These calculated values have been blurred a little, so none is exact

Within approximate HSE06, the N interstitial immediately neighbouring the Sn-on-Hf substitution in monoclinic HfO2 is found to have a +1/0 ionization level above the VBM of 1.81 eV.
Within approximate HSE06, a hydrogen interstitial next to an extra, interstitial hydrogen atom in 2H-AlN is found to have a transition level above valence band (+2/0) of 2.06 eV.